Machine-learning estimates for materials that may not exist:

Compound & Space group & Functional & Bulk resistivity at room temperature [μΩ cm] \\
\hline
Dy3AlSn4 & P-6 & ML-r²SCAN & 33.2 \\
Al$_{4}$Be$_{16}$Ir$_{3}$Ru & P3m1, trigonal & ML-r²SCAN & 21.1 \\
Zr$_{2}$Nb$_{2}$NiAsRh$_{2}$ & P$\bar{4}$m2, tetragonal & ML-r²SCAN & 89 \\
Rh3C & R-3c & ML-r²SCAN & 27.0 \\
CaPtNd & Pnma, orthorhombic & ML-r²SCAN & 70 \\
tetragonal Ca$_{6}$Np$_{3}$Sc$_{3}$CuRu & P4mm & ML-r²SCAN & 85 \\
ScLaC$_{2}$ & P4$_{2}$/mmc, tetragonal & ML-r²SCAN & 77 \\
GaPdLu & Pnma, orthorhombic & ML-r²SCAN & 33.1 \\
Pd$_{6}$GaTe & I4/mmm, tetragonal & ML-r²SCAN & 18.1 \\
MgTiCH & P4/mmm, tetragonal & ML-r²SCAN & 22.6 \\
Bi$_{6}$PtBa$_{2}$ & P$\bar{3}$m1, trigonal & ML-PBEsol & 80 \\
Ir$_{3}$Mn & P6$_{3}$/mmc, hexagonal & ML-PBEsol with spin–orbit coupling & 47 \\